These calculated values have been blurred a little, so none is exact

Calculations on the Ca_Hf-Ta_Hf complex in monoclinic HfO2 (P21/c) with approximate HSE06 yield a pair binding energy (Ca_Hf(-2) + Ta_Hf(0) → Ca_Hf–Ta_Hf(-2)) of 0.38 eV.
With approximate HSE06, we obtain for gallium in place of one zirconium atom beside an aluminum atom occupying a zirconium site in monoclinic ZrO2 (P21/c) (remark: the host may rearrange around Al_Zr–Ga_Zr(+2); the host may rearrange around Al_Zr(+1); the host may rearrange around Ga_Zr(+1)) a charge-conserving binding energy for Al_Zr(+1) + Ga_Zr(+1) → Al_Zr–Ga_Zr(+2) of 1.69 eV.
With approximate HSE06, we obtain for C on O's site next to Ti on In's site in bixbyite In2O3 a complex binding energy for total charge +1 of 0.23 eV.
Calculations on the nearest-neighbour pair of one La atom in place of a host Al atom and Ga occupying one Al site in α-Al2O3 with approximate HSE06 (remark: some electrons of Ga_Al(-2) may be the host's own) yield a defect-pair binding energy for Ga_Al(-2) + La_Al(0) → Ga_Al–La_Al(-2) of 0.12 eV.
With approximate HSE06, we obtain for the Ge_Ga-S_O complex in β-Ga2O3 (remark: Ge_Ga–S_O(+5) may not be converged; the host may rearrange around Ge_Ga–S_O(+5); S_O(+4) may not be converged; the host may rearrange around S_O(+4)) a binding energy of the +5 complex of -1.59 eV.
With approximate HSE06, we obtain for a F atom occupying an O site next to F on the O site in α-quartz SiO2 a defect-pair binding energy for F_O(-1) + F_O(+1) → F_O–F_O(0) of 3.34 eV.
With approximate HSE06, we obtain for an interstitial H atom next to the Sb-on-Si substitution in diamond cubic Si a binding energy (attraction positive) for Sb_Si(+1) + H_i(-1) → Sb_Si–H_i(0) of 1.13 eV.
Calculations on the B_Al-B_Al pair in wurtzite AlN with approximate HSE06 yield a binding energy in the neutral charge state of -0.2 eV.
Calculations on the Al_Ti-V_O pair in anatase TiO2 with approximate HSE06 (remark: the host may rearrange around Al_Ti(+1)) yield a Fermi-level-dependent binding energy at the host's own trapped hole's level of 0.44 eV.
With approximate HSE06, we obtain for O on P's site next to interstitial H in zinc-blende InP a binding energy (positive if they attract) (Fermi level at the valence band's top) of 0.6 eV.
With approximate HSE06, we obtain for an interstitial N atom directly beside Fe at a site normally held by Ga in wurtzite GaN (P63mc) a binding energy associated with Fe_Ga(0) + N_i(-1) → Fe_Ga–N_i(-1) of 1.27 eV.
With approximate HSE06, we obtain for a vacancy on the C sublattice and Mg on the Si sublattice on neighbouring sites in 4H-SiC a binding energy in the neutral charge state of 5.01 eV.
Calculations on a vacant oxygen site beside phosphorus in place of one silicon atom in zircon, ZrSiO4 with approximate HSE06 yield a pair binding energy at total charge +3 of -0.68 eV.
Calculations on a complex of a Nb_W substitution and O at a Se site in bulk 2H-WSe2 with approximate HSE06 yield a binding energy of the 0 complex of 0.45 eV.
With approximate HSE06, we obtain for B on N's site next to Mg on B's site in bulk hexagonal BN (remark: B_N–Mg_B(+3) may not be converged; B_N(+1) may not be converged) a binding energy of the +3 complex of 7.86 eV.
Calculations on Ge at a La site paired with interstitial O in hexagonal La2O3 with approximate HSE06 yield a fixed-charge binding energy for Ge_La(+1) + O_i(+1) → Ge_La–O_i(+2) of 0.12 eV.
Calculations on the La_Sr-Sc_Ti complex in tetragonal SrTiO3 (I4/mcm) with approximate HSE06 (remark: sensitive to the host's soft mode; the perfect host can distort, which the reference lacks) yield a binding energy (positive if they attract) (La_Sr(+1) + Sc_Ti(-1) → La_Sr–Sc_Ti(0)) of -0.54 eV.
With approximate HSE06, we obtain for the nearest-neighbour configuration of the Si_Y substitutional defect and the Ca_Y substitutional defect in cubic Y2O3 (Ia-3) a binding energy (positive if they attract) (Ca_Y(-1) + Si_Y(+1) → Ca_Y–Si_Y(0)) of 0.32 eV.
With approximate HSE06, we obtain for a nearest-neighbor pair of N in place of one Te atom and a Cl atom occupying a Te site in zinc-blende ZnTe a pair binding energy for a Fermi level at mid-gap of 0.46 eV.
Calculations on a complex of B in place of one Ge atom and P at a Si site in zinc-blende SiGe (F-43m) (an ordered alloy) with approximate HSE06 (remark: P_Si(+1) can rearrange into a lower defect) yield a Fermi-level-dependent binding energy at the conduction band's bottom of 0.06 eV.
With approximate HSE06, we obtain for Al on the Hf sublattice as a nearest neighbour of F at a site normally held by O in Hf0.5Zr0.5O2 in hafnia's polar orthorhombic form, with Hf and Zr in alternate (001) planes a neutral-state association energy of 4.51 eV.
With approximate HSE06, we obtain for a vacancy of O next to a vacancy of Sn in tetragonal SnO a binding energy for all-neutral constituents of 1.6 eV.
Calculations on N on the O site beside a F_O substitution in InGaZnO4 (P2/m) (an ordered alloy) with approximate HSE06 (remark: F_O–N_O(+4) may not be converged; the host may rearrange around N_O(+3); N_O(+3) may not be converged) yield a pair binding energy (F_O(+1) + N_O(+3) → F_O–N_O(+4)) of -1.28 eV.
With approximate HSE06, we obtain for Al on C's site next to N on C's site in diamond a charge-conserving binding energy for Al_C(-1) + N_C(+1) → Al_C–N_C(0) of 3.42 eV.